Neural-network predictions for possibly hypothetical materials

Crystal & Symmetry & System & Functional & Remark & Result \\
\hline
SrPt₃Ge & No. 107 & - & ML-DFT-r2SCAN & - & bulk modulus 133 GPa \\
Cu₂GaAlTe₄ & No. 82 & Si-for-Ga substitution (SiGa) & ML-DFT-HSE06 & further charges may be stable & transition level above valence band (0/-1) 1.24 eV \\